Learned estimates of DFT results for materials that may not exist.

Within ML-r²SCAN+rVV10, an In(101) coating on Ti<sub>2</sub>N(110) (remark: this method failed a lab check) is found to have a W<sub>sep</sub> of 2.59 J/m^2. Within an ML model of the study of a defect (r²SCAN, against HSE06's band edges, with one trapped carrier's self-interaction removed), the Cd<sub>In</sub> defect in In<sub>3</sub>RhO<sub>6</sub> (Ia-3, no. 206) (remark: further charges may be stable) is found to have a ΔH<sub>f</sub> of the defect at E<sub>F</sub> = E<sub>VBM</sub> + E<sub>g</sub>/2 in its most favorable growth limit of 0.76 eV. Within ML-r²SCAN+U, SrMgO<sub>2</sub>I (Cmcm, no. 63) is found to have a shear modulus G of 19.6 GPa. La2Ni4Ge3Sb (P-4m2) was studied in ML-r²SCAN, where its predicted band-gap energy equals 0.00 eV. Within ML-r²SCAN+rVV10, monolayer GeS on TiSe2 is found to have an unrelaxed work of separation W<sub>sep</sub> of 0.32 J/m^2. The (11-20) surface of Sc3CuGa3Rh2 (P-62m) was studied in ML-r²SCAN, where its surface energy equals 1.58 J/m^2. Within ML-r²SCAN, CuNiBi<sub>2</sub>(001) (P4/nmm, no. 129) is found to have a ΔE_NH<sub>3</sub>* (r2SCAN) of -0.24 eV. Within ML-r²SCAN, strontium hexafluorogermanate(01-12) (R-3, no. 148) is found to have an ionization potential (IP) of 9.71 eV. Within ML-r²SCAN+rVV10, amorphous Al<sub>2</sub>O<sub>3</sub>/PbO-doped HfO<sub>2</sub> (10.5 mol% Al<sub>2</sub>O<sub>3</sub> and 8.8 mol% PbO) (remark: a learned potential made the glass) is found to have an E of 136 GPa. Within ML-r²SCAN+rVV10, a Pt<sub>3</sub>Sn(111) coating on Ni<sub>2</sub>B(112) (remark: this method failed a lab check) is found to have a W<sub>sep</sub> of 3.52 J/m^2. Within ML-r²SCAN, SnPr<sub>3</sub>Au<sub>4</sub> (Immm, no. 71) is found to have an enthalpy of formation of -0.85 eV/atom. Within ML-r²SCAN, SrLaMnNi<sub>9</sub> (P2<sub>1</sub>, no. 4) is found to have a predicted band-gap energy of 0.00 eV.